ML estimates for possibly hypothetical materials (not calculations):

1. Nb(110) on SnO2(110) (rutile structure): ML-r2SCAN+rVV10 (remark: this method failed a lab check) work of interfacial separation per unit area 3.3 J m⁻²